| Formula | Space group | Case | Theory | E_ads(H) from RPBE [eV] |
|---|---|---|---|---|
| La10ScIn8Cu12 | P4/mmm | (001) surface | ML-RPBE | -0.3 |